# A fitted model's guesses (not calculations)

Calculations on a dilute Y solute in rhombohedral antimony in R3̄m with ML-r²SCAN+rVV10 yield a solution energy relative to the elemental solute of -1.10 eV. With ML-DFT (r2SCAN), we obtain for a dilute Y solute in Cr in Im-3m a solution energy relative to the elemental solute of 3.23 eV.